Surrogate-model predictions

At the ML-estimated HSE06 level, Hf on B's site next to a vacancy of N in BN in F-43m (remark: shallow levels aren't counted) shows a (+2/+3) triple donor level above the valence band of 0.12 eV.
According to ML-estimated HSE06, the C-B pair (C<sub>Al</sub>–B<sub>Al</sub>) in α-aluminum oxide (remark: shallow levels aren't counted) has a (−5/−4) transition level above the valence band of 7.42 eV.
According to ML-HSE06, the Na-C pair (Na<sub>i</sub>–C<sub>i</sub>) in diamond cubic silicon (remark: shallow levels aren't counted) has a (−1/0) acceptor level above the valence band of 1.09 eV.
According to ML-HSE06, the Ni-Mg pair (Ni<sub>Hf</sub>–Mg<sub>Hf</sub>) in monoclinic hafnia in P2<sub>1</sub>/c, monoclinic (remark: shallow levels aren't counted) has a (−1/0) acceptor level above the valence band of 1.43 eV.
At the estimated HSE06 level, the vacancy-Ca pair (V<sub>Si</sub>–Ca<sub>Si</sub>) in alpha-quartz silica in P3<sub>2</sub>21, trigonal (remark: shallow levels aren't counted) shows a (−4/−3) transition level above the valence band of 6.21 eV.
At the ML-predicted HSE06 level, interstitial Cr next to interstitial H in HfZrO4 in Pc (an ordered alloy) (remark: shallow levels aren't counted) shows a (+1/+2) double donor level above the valence band of 3.41 eV.
According to ML-HSE06, the F-vacancy pair (F<sub>i</sub>–V<sub>N</sub>) in wurtzite gallium nitride (remark: shallow levels aren't counted) has a (0/+2) transition level above the valence band of 1.19 eV.
At the ML-predicted HSE06 level, the Re-Ge pair (Re<sub>Zr</sub>–Ge<sub>Zr</sub>) in monoclinic zirconium dioxide (remark: shallow levels aren't counted) shows a (−4/−3) transition level above the valence band of 5.19 eV.
At the ML-estimated HSE06 level, P on Zn's site next to S on O's site in wurtzite ZnO in P63mc (remark: shallow levels aren't counted) shows a (+1/+3) transition level above the valence band of 1.6 eV.
According to estimated HSE06, Cu on Ga's site next to Sr on Ga's site in β-Ga2O3 in C2/m (remark: shallow levels aren't counted) has a (−3/−2) triple acceptor level above the valence band of 3.29 eV.
At the ML-predicted HSE06 level, the Be-Nb pair (Be<sub>i</sub>–Nb<sub>Si</sub>) in β-silicon nitride (remark: shallow levels aren't counted) shows a (−2/−1) double acceptor level above the valence band of 5.41 eV.
At the ML-predicted HSE06 level, Sr on Ga's site next to Zr on In's site in InGaZnO4 in P2/m (an ordered alloy) (remark: shallow levels aren't counted) shows a (0/+1) donor level above the valence band of 0.47 eV.
According to ML-estimated HSE06, the N-H pair (N<sub>i</sub>–H<sub>i</sub>) in hexagonal lanthana (remark: shallow levels aren't counted) has a (−2/0) transition level above the valence band of 3.68 eV.
According to ML-predicted HSE06, the Co-Na pair (Co<sub>i</sub>–Na<sub>Si</sub>) in 4H-silicon carbide (remark: shallow levels aren't counted) has a (0/+1) donor level above the valence band of 0.41 eV.
At the ML-estimated HSE06 level, Cu on In's site next to S on O's site in bixbyite In2O3 in Ia-3 (remark: shallow levels aren't counted) shows a (+4/+6) transition level above the valence band of 0.51 eV.
At the ML-estimated HSE06 level, the Fe-Sb pair (Fe<sub>i</sub>–Sb<sub>Al</sub>) in wurtzite aluminum nitride (remark: shallow levels aren't counted) shows a (−2/−1) double acceptor level above the valence band of 5.31 eV.